A machine-learned model estimated all of the following values to approximate the stated functional; they are not calculations or measurements. Some random noise has been added.

The short answer is that the ML-estimated DFT (r2SCAN) work of separation after relaxation for Ta-terminated Ta2B(001) covered first with 8.5 atoms/nm² of nitrogen and then with Sc(0001) (remark: not checked against measurements) is about 2.8 J m⁻².
Question: For the Ru(0001)/Si-terminated La2SiO5(010) boundary decorated with oxygen impurities at 1.6e14 cm⁻² (remark: not checked against measurements), what is the relaxed work of separation (impurity left on the energetically preferred surface) in ML-estimated DFT (r2SCAN)? Answer: 0.8 J m⁻².
Our ML-estimated r2SCAN+rVV10 estimate of the film-substrate work of separation (including relaxation, with the impurity remaining on the surface where it is more stable) for the Ta(110)-on-N-terminated Ta2N(11-21) interface carrying hydrogen at 1/3 monolayer coverage (remark: this method has passed no lab check, and failed one on pairs that react) is 3.72 J m⁻².
The ML-estimated r2SCAN+rVV10 result for the work of separation of Al-terminated Ti2AlC(0001) covered first with carbon at 0.89 monolayer coverage and then with Zn(0001) (remark: this method has passed no lab check, and failed one on pairs that react) is 0.78 J m⁻².
ML-estimated r2SCAN+rVV10 | the W(110)-on-S-terminated Ti2SC(0001) interface carrying boron impurities at 4.5e14 cm⁻² (remark: this method has passed no lab check, and failed one on pairs that react) | relaxed separation work | 1.8 J m⁻²
If you need the impurity-modified work of separation for V2C(111) covered first with chlorine at 9.0 atoms per nm² and then with Sr(111) (remark: this method has passed no lab check, and failed one on pairs that react), ML-estimated r2SCAN+rVV10 gives 0.9 J m⁻².
What does ML-estimated r2SCAN+rVV10 give for the relaxed separation work (lower of the values for leaving the impurity on the film or on the substrate) of Nb(110)/SrO-terminated SrTiO3(001) with boron at a coverage of 0.55 ML between film and substrate (remark: this method failed a lab check: a work of adhesion's change between two substrates)? about 1.7 J m⁻².
With ML-estimated DFT (r2SCAN), the work of separation after relaxation for the Au(111)-on-Mo-terminated MoB2(0001) interface carrying sulfur at an areal density of 5.5 nm^-2 (remark: not checked against measurements) is about 0.3 J m⁻².
We consider Sn(100) in contact with LaOBr(001) across an interface containing chlorine at a coverage of 1/4 ML (remark: not checked against measurements), for which the ML-estimated DFT (r2SCAN) relaxed work of separation (impurity left on the energetically preferred surface) is 0.15 J m⁻².
If ML-estimated r2SCAN+rVV10 is used for the NiAl(110)-on-YF3(010) interface carrying chromium at 9.6 atoms per nm² (remark: this method failed a lab check: a work of adhesion's change between two substrates), the resulting relaxed film-substrate work of separation is about 0.98 J m⁻².
When TiN(001) on MoB(112) with 1.4e15 sulfur atoms per square centimetre between them (remark: this method has passed no lab check, and failed one on pairs that react) is treated with ML-estimated r2SCAN+rVV10, the work of separation (relaxed separated slabs minus the joined interface, per unit area, with the impurity on its preferred side) is about 1.03 J m⁻².
Question: For Au(111)/RuO2(100) with 13.4 manganese atoms per square nanometre between film and substrate (remark: not checked against measurements), what is the interfacial work of separation (both surfaces relaxed, impurity retained by the one that binds it more strongly) in ML-estimated DFT (r2SCAN)? Answer: 2.35 J m⁻².
With the ML-estimated r2SCAN+rVV10 functional, the work of separation after relaxation for a film of W(110) on MgO(110) with 12.7 atoms/nm² of magnesium at the interface (remark: this method failed a lab check: a work of adhesion's change between two substrates) works out to 2.1 J m⁻².
With ML-estimated DFT (r2SCAN), the work of separation (relaxed, with the impurity staying on whichever surface gives the lower energy) for Pd(111) bonded to tetragonal zirconia-structured HfO2(101) with 2.2 atoms/nm² of fluorine in between (remark: not checked against measurements) is about 1.07 J m⁻².
